Machine-learning estimates for materials that may not exist (not calculations).

ML-r²SCAN+rVV10 run on X1-Sm₂SiO₅, temp. 300 K finished: isotopically pure lattice thermal conductivity = 3.03 W/(m K)
ML-r²SCAN run on amorphous Y75Si18Ta7 oxide (remark: a learned potential made the glass) finished: static dielectric constant = 16.3
an ML model of the study of adsorption in HSE06 (starting from r²SCAN+rVV10's structures) run on monoclinic Y₄NiSeS₂ (space group P2/m, no. 10), (201̄) surface plane finished: adsorption energy of CO by HSE06 = -2.10 eV
ML-HSE06 + SOC run on interface of ZnS₀.₇₅Se₀.₂₅ with ZnS₀.₉₃₇₅Se₀.₀₆₂₅, strained to GaAs (001) (remark: this method failed a lab check) finished: hole barrier from the first layer into the second = 0.09 eV